ML-HSE predicts that RaHCl (P4/nmm) has a high-frequency dielectric constant of 3.32.